Machine-learning estimates, not calculations

Compound & Theory & Remark & Work of separation [J/m²] \\
\hline
hexagonal Mn5Ge3(10-10)/C-type Lu2O3(110) & surrogate r2SCAN+rVV10 & this method failed a lab check: work of separation & 1.3 \\